ML estimates (not calculations):

crystal & symmetry & theory & linear pressure coefficient of E_g [meV/GPa] \\
\hline
monoclinic CaZn₈Hg₇O₁₆ & C2/c, no. 15 & ML-r²SCAN & 0 \\
CaAl2Se4 & I422 & ML-r²SCAN+rVV10 & -14 \\
trigonal Cs₃InCl₆ & P3̄1c, no. 163 & ML-r²SCAN+rVV10 & 49 \\
rhombohedral Li₄FeH₆ & R3̄c, no. 167 & ML-r²SCAN & 21 \\
AlHfNbO6 & P42nm & ML-r²SCAN & 6 \\
monoclinic YAg₇As₂P₂Se₁₂ & Cc, no. 9 & ML-r²SCAN+rVV10 & -50 \\
triclinic Ba₅Re₃O₁₅F & P1̄, no. 2 & ML-r²SCAN & 3 \\
Hg2ZnF6 & P21/c & ML-r²SCAN & -10 \\
tetragonal BiAgSe₂ & I4₁md, no. 109 & ML-r²SCAN & -19 \\
rhombohedral MgHfGe₃O₉ & R3̄, no. 148 & ML-r²SCAN+rVV10 & 49 \\
orthorhombic Ca₃MgTl₃F₂₀ & Fmm2, no. 42 & ML-r²SCAN & -6 \\
triclinic BaTlLaWO₆ & P1̄, no. 2 & ML-r²SCAN+U & -71 \\
Rb3Ru2Cl9 & P63/mmc & ML-r²SCAN+U+rVV10 & -41 \\
Ti3Ni4As4 & I-42m & ML-r²SCAN & 3 \\
NaYTiO4 & I-4m2 & ML-r²SCAN & 15 \\
monoclinic C₁₆H₆CuN₁₀ & P2₁/c, no. 14 & ML-r²SCAN+rVV10 & -11 \\